According to ML-r2SCAN+rVV10, the (20-3) surface of InCuGe6SbTe4 in C2/m has an E$_{surf}$ of 0.52 J/m^2.
At the ML-r2SCAN+rVV10 level, a Ge1 S1 Se1 Te1(10-11) slab in R3m shows an E$_{surf}$ of 0.21 J/m^2.
According to ML-r2SCAN meta-GGA, a Cr1 F36 Sb11(110) slab in C2 has an E$_{surf}$ of 0.17 J/m^2.
At the ML-r2SCAN meta-GGA level, the (110) surface of VPt5 in Cmmm shows an E$_{surf}$ of 2.15 J/m^2.
At the ML-r2SCAN meta-GGA level, a C3 Hf1 Li2 N6(10-11) slab in R-3c shows an E$_{surf}$ of 0.61 J/m^2.
At the ML-r2SCAN+rVV10 level, a Cd2 Mg1 Se3(130) slab in Cmc2$_{1}$ shows an E$_{surf}$ of 0.50 J/m^2.
According to ML-r2SCAN meta-GGA, a Hf1 Ru6 Zr5(110) slab in Immm has an E$_{surf}$ of 2.47 J/m^2.
According to ML-r2SCAN+rVV10, an Ag2 Bi1 S4 Sb1(001) slab in Pmn2$_{1}$ has an E$_{surf}$ of 0.40 J/m^2.